Estimates, from a fitted model

# ML-estimated energy gap [electron-volts]; ML-estimated compression modulus [GPa]; ML-estimated thermal conductivity [W/(m K)]; ML-estimated static dielectric constant ε(0); ML-estimated melting point [K]
Ba2Cd3P4O15 = 4.45, 65, 1.7, 10, 1499
Tl3In5S12 = 1.96, 37.6, 0.9, 21, 996
Cu2NCl = 1.98, 46.5, 2.3, 8, 762
CsDy0.95In0.05CdSe3 = 2.47, 24.9, 0.77, 11, 1402
Cs2SeI6 = 1.30, 12.3, 0.42, 9, 714
Hg0.6Cd0.4BrCl = 3.54, 17.0, 0.45, 11, 568
Rb1.6Cs0.4Hg3Se4 = 1.86, 23.5, 0.31, 14, 936
La2MnCuO6 = 0.99, 146, 2.9, 23, 1854